A fitted model's guesses for real and hypothetical materials (not first-principles results)

crystal & symmetry & system & functional & remark & result \\
\hline
LaBa$_5$(20$\bar{1}$) surface & P2/m & - & ML-r²SCAN & - & electron work function 2.43 eV \\
ErBa$_2$Cl$_7$(010) surface & P2$_1$/c & from the bulk band edges & ML-HSE & 4f levels left out & ionization potential (IP) 8.04 eV \\
amorphous CaO on top of Si$_3$Ge & - & - & ML-r²SCAN with hybrid band edges & a learned potential made the glass; this method failed a lab check & electron barrier from Si$_3$Ge into CaO 1.30 eV \\
Co$_2$Si(100) [Pnma] on a LaCuOS(102) [P4/nmm] substrate & - & - & ML-r²SCAN+rVV10 with HSE06 band edges & this method failed a lab check & Schottky barrier to the conduction band 1.68 eV \\
YInO3 & P63/mmc & (10-12) surface, from the bulk band edges & ML-r²SCAN & - & ionization potential (IP) 6.72 eV \\
film of TaPt$_2$ on β-Ga$_2$O$_3$(100) & - & - & ML-r²SCAN with HSE06 band edges & this method failed a lab check & Schottky barrier to the conduction band 0.56 eV \\
amorphous B56Si24Y12Zn8 oxide & - & - & ML-r²SCAN+rVV10 & a learned potential made the glass & mass density 2.76 g/cm3 \\
Pt$_6$Ge$_5$ & C2/c & interstitial platinum diffusion, path: the easiest & ML-r²SCAN on a learned potential's paths & - & migration barrier 0.87 eV \\
HfCaN$_2$ & R$\bar{3}$m & hafnium self-interstitial & ML-DD-RSH-CAM & further charges may be stable & donor level (0/+) above E$_v$ 1.48 eV \\
melt-quenched amorphous Al$_{76}$H$_{24}$ (mass density 1.624 g cm⁻³) & - & - & ML-r²SCAN+rVV10 & a learned potential made the glass & Young's modulus 56 GPa \\
Sc$_2$MgCaSi$_2$P$_6$ & Pc & - & ML-r²SCAN & - & estimated E$_{gap}$ 0.61 eV \\
amorphous Ta39In31Sn30 oxide & - & - & ML-r²SCAN+rVV10 & a learned potential made the glass & Young's modulus 109 GPa \\